About these data: all values are estimated by a machine-learned model of the named method and are neither calculated nor measured. Some random noise has been added.

The interstitial detachment energy (cost of moving the added interstitial far from the cluster, all species neutral) that estimated HSE06 assigns to the complex formed when one Pt atom in an interstitial position joins a vacancy decorated with three Se on adjacent substitutional sites in Si is about 1.6 eV.
Density functional theory with estimated HSE06 puts the complex binding energy for neutral defects (energy released on pairing) for the (Sc_Si–Ru_Si) defect complex in Si (silicon) at about 1.5 eV.
According to estimated r2SCAN+rVV10, the relaxed interfacial work of separation for a film of In(101) on Mo2C(111) with S impurities at 1.2e15 cm⁻² at the interface (remark: this method has passed no lab check, and failed one on pairs that react) equals 1.5 J m⁻².
For the binding energy of the complex (energy released on pairing) for neutral defects of a S dopant on an O site complexed with an Ag interstitial in bromellite (BeO), estimated HSE06 yields 0.0 eV.
The estimated HSE06 prediction for the association energy (isolated defects minus complex) for neutral defects of the (Cd_Ge + Ti_Ge) complex in Ge is 0.13 eV.
The estimated HSE06 number for the E_bind for neutral pair from neutral constituents (positive means attraction) of Y_Ge–Nb_Si in zinc-blende SiGe (an ordered alloy) is 3.75 eV.
As for S on O's site next to interstitial Nb in hexagonal La2O3 (P-3m1), the binding energy (positive if they attract) (between neutral defects) with estimated HSE06 comes out at 0.8 eV.
Based on estimated r²SCAN, the interface segregation energy for Zn on a host lattice site located at the Si(001)/a-Al0.6Ti0.4O1.7 boundary (remark: an idealized interface; a learned potential made the glass) is estimated at 0.00 eV.
For the Ag interstitial at the interface of Si(110) with an overlayer of Pt (remark: an idealized interface), we find the estimated r²SCAN best-site segregation energy (interface minus semiconductor interior) to be -2.5 eV.
When a P<sub>Te</sub>-O<sub>Te</sub> pair in ZnTe (zinc telluride) is treated with estimated HSE06, the binding energy of the complex (positive = bound) for neutral defects is about 0.2 eV.
Density functional theory with estimated r²SCAN puts the interfacial segregation energy (energy at the preferred interface site, taking the semiconductor interior as zero) for a substitutional Zn atom at the buried interface of ZrGe2 (C49)-covered Ge(001) (remark: an idealized interface) at -1.3 eV.
For Na on Ge's site next to interstitial Pd in diamond-cubic Ge (Fd-3m), we find the estimated HSE06 association energy for neutral pair from neutral constituents (positive means attraction) to be 2.52 eV.
For the interface between RuAl(110) and β-gallia-structured Al2O3(100) containing a sheet density of 1.1e15 S atoms per cm² (remark: not checked against measurements), the relaxed interfacial work of separation at the estimated r²SCAN level of theory is 0.1 J m⁻².
At the estimated r²SCAN level, the relaxed separation energy per unit area for a film of Y(0001) on Mo-terminated Mo2B(001) with 6.5 atoms of P per square nanometre at the interface (remark: not checked against measurements) is 2.7 J m⁻².
The estimated r²SCAN data give the minimum segregation energy (interface minus semiconductor interior, at the most favourable site) for K (bcc) on Si(111) with a substitutional Sb atom at the interface (remark: an idealized interface) as -2.0 eV.
Result for the Ag(001)/W2C(111) interface with 0.92 ML of C (remark: not checked against measurements), estimated r²SCAN level, relaxed separation energy per unit area: 0.9 J m⁻².
We report the estimated HSE06 pair binding energy (neutral pair from neutral constituents, positive if bound) for a vacant tellurium site complexed with an interstitial zirconium atom in cubic ZnTe as 1.8 eV.
